{"formula": "TiO(TeO4)", "sg": "C2/c", "xc": "ML-DFT-HSE06", "predicted band gap with SOC [eV]": 3.53}
{"formula": "Y3P2Te", "sg": "P-3m1, trigonal", "xc": "ML-DFT-r2SCAN", "absorptive part of the interband relative permittivity at 3 eV": 8.4}
{"formula": "PdIn4Ga", "sg": "I41/amd", "xc": "ML-DFT-r2SCAN", "lowest volume plasmon energy E_p [eV]": 11.9}
{"formula": "Hg2CdSe2S", "sg": "P4/mcc, tetragonal", "xc": "ML-r2SCAN with spin–orbit coupling", "spin-splitting parameter α of the valence band [eV Å]": 0.0126}